# Values estimated by a neural network for possibly hypothetical materials (not calculations)

P4/mbm Nb3B2(100) on P-62m CaAgP(10-10) by ML-r2SCAN+rVV10 -> interface dipole 0.19 eV
NdSF(001) [P4/nmm] on top of boron nitride (100) [F-43m] by ML-r2SCAN+rVV10 -> interface dipole -0.54 eV
Mn$_{2}$Au(001) [I4/mmm] on top of molybdenum trioxide (100) [Pnma] by ML-r2SCAN+rVV10 -> interface dipole -2.87 eV
barium titanate (100) [P4mm] on top of rubidium tetrachlorozincate (001) [Pnma] by ML-r2SCAN+rVV10 -> interface dipole 0.76 eV
strontium yttrium oxide (001) [Pnma] on top of silver thiophosphate (100) [Pmn2$_{1}$] by ML-r2SCAN+rVV10 -> interface dipole -0.77 eV
Pbcn W2C(101) on Fm-3m KBr(100) by ML-r2SCAN+rVV10 -> interface dipole 2.20 eV
molybdenum disulfide (0001) [P6$_{3}$/mmc] on top of gallium oxide (100) [C2/m] by ML-r2SCAN+rVV10 -> interface dipole -0.13 eV
I222 Ag2BaSnSe4(001) on Ia-3 Lu2O3(110) by ML-r2SCAN+rVV10 -> interface dipole 1.23 eV
bismuth selenide (0001) [R-3m] on top of BaAgP(10-10) [P6$_{3}$/mmc] by ML-r2SCAN+rVV10 -> interface dipole 1.08 eV
P-3m1 Ta2C(01-11) on Fd-3m MgSc2S4(100) by ML-r2SCAN+rVV10 -> interface dipole -0.66 eV
I41/amd ZrSiO4(100) on P42/nmc ZrO2(100) by ML-r2SCAN+rVV10 -> interface dipole 1.37 eV
calcium pyroniobate (110) [Fd-3m] on top of indium arsenide (110) [F-43m] by ML-r2SCAN+rVV10 -> interface dipole -0.94 eV